Machine-learning estimates, not calculations

{"compound": "P4/mmm TaRu(110) on P63mc BeO(11-20)", "method": "estimated r2SCAN+rVV10", "remark": "this method failed a lab check: work of separation", "separation work [J/m²]": 1.42}
{"compound": "I-42m V3S(110) on Fm-3m BaS(100)", "method": "estimated r2SCAN+rVV10", "remark": "this method failed a lab check: work of separation", "separation work [J/m²]": 0.98}
{"compound": "Pm-3m PrMg(100) on Pnma ZrGe(010)", "method": "estimated r2SCAN+rVV10", "separation work [J/m²]": 2.27}
{"compound": "cubic FeNi₃(110)/monoclinic LaNbO₄(110) junction", "method": "estimated r2SCAN+rVV10", "remark": "this method failed a lab check: work of separation", "separation work [J/m²]": 1.24}
{"compound": "cubic Fe(110)/tetragonal MnPd(001) junction", "method": "estimated r2SCAN+rVV10", "separation work [J/m²]": 4.61}
{"compound": "tetragonal AlInAs₂(100) [zincblende (110)]/cubic TiPtGe(100) junction", "method": "estimated r2SCAN+rVV10", "separation work [J/m²]": 1.75}
{"compound": "orthorhombic YGe₃(010)/inverse perovskite Ti₃AlN(110) junction", "method": "estimated r2SCAN+rVV10", "separation work [J/m²]": 4.08}
{"compound": "Sc(0001)–rutile-structured GeO₂(100) interface", "method": "estimated r2SCAN+rVV10", "remark": "this method failed a lab check: a work of adhesion's change between two substrates", "ideal work of separation (W_sep) [J/m²]": 6.32}
{"compound": "β-Co(100)/tetragonal Mo₅Si₃(110) junction", "method": "estimated r2SCAN+rVV10", "separation work [J/m²]": 4.71}
{"compound": "orthorhombic V₂B₃(111)/orthorhombic BaBr₂(001) junction", "method": "estimated r2SCAN+rVV10", "remark": "this method failed a lab check: work of separation", "separation work [J/m²]": 0.69}
{"compound": "P42/mnm IrO2(100) on F-43m ScPdSb(110)", "method": "estimated r2SCAN+rVV10", "remark": "this method failed a lab check: work of separation", "separation work [J/m²]": 3.28}
{"compound": "P4mm BaTiO3(110) on R-3m AgScO2(0001)", "method": "estimated r2SCAN+rVV10", "separation work [J/m²]": 1.3}